Neural-network predictions for known or invented materials

| crystal | symmetry | case | method | change in total supercell magnetisation on introducing a vacancy [μ_B] |
|---|---|---|---|---|
| LaVRe₃Hg₂Se₇S₃ | C2, No. 5 | Va_La[0] | ML-r2SCAN+rVV10 | 0.018 |
| AgMgCd₂InTeS₄ | C222₁, No. 20 | Va_Ag[0] | ML-r2SCAN+rVV10 | 0.001 |
| gadolinium iron garnet (Gd₃Fe₅O₁₂) | - | Va_O[0] | ML-r²SCAN | -0.036 |
| Cr₂In | P-3, No. 147 | Va_Cr[0] | ML-r²SCAN | 3.043 |
| C₅H₅N₅ | P2₁/c, No. 14 | Va_N[0] | ML-r2SCAN+rVV10 | 1.026 |
| LaAl₄Si₃ | P2₁/c, No. 14 | Va_Si[0] | ML-r²SCAN | -0.004 |
| Ca₂AlAsO₆ | P2₁/c, No. 14 | Va_O[0] | ML-r²SCAN | -0.003 |
| Hf₂Zr₂C₃ | C2/m, No. 12 | Va_C[0] | ML-r²SCAN | -0.002 |
| Cr₂SnO₄ | P4₁22, No. 91 | Va_O[0] | ML-r²SCAN | 0.000 |
| CuAsSe₂ | Pnma, No. 62 | Va_Cu[0] | ML-r²SCAN | -0.001 |
| Mg₃ZnNb₂O₉ | P-3m1, No. 164 | Va_O[0] | ML-r²SCAN | 0.003 |
| BeRh₂O₄ | Pnma, No. 62 | Va_O[0] | ML-HSE06 | 0.001 |
| CuHgSe2 | I-42d | neutral Cu vacancy | ML-r²SCAN | 0.002 |
| KAgZrSe3 | P21/m | neutral Se vacancy | ML-r2SCAN+rVV10 | -0.002 |
| HfPbO₄ | Cmmm, No. 65 | Va_O[0] | ML-r²SCAN | 0.002 |
| MoSeO6 | R-3 | neutral O vacancy | ML-HSE06 | 0.002 |
| KBa₆Zr₇O₂₁ | P2/m, No. 10 | Va_O[0] | ML-r²SCAN | -0.058 |
| Ca₂CoTeO₆ | C2/m, No. 12 | Va_O[0] | ML-r2SCAN+U | 0.004 |
| W₃TeC₄ | Fmm2, No. 42 | Va_C[0] | ML-r²SCAN | 0.000 |
| Sr₄SbTe₂Br | Pc, No. 7 | Va_Br[0] | ML-r2SCAN+rVV10 | 0.978 |
| SrCrTeO₆ | P-31c, No. 163 | Va_Te[0] | ML-r²SCAN | 0.532 |
| Ca₂HfC₂ | P6₃/mmc, No. 194 | Va_C[0] | ML-PBEsol | 0.000 |
| Mn2N | P-31m | neutral N vacancy | ML-r²SCAN | 0.377 |
| Y4Pt3Ga | R32 | neutral Pt vacancy | ML-r²SCAN | 0.001 |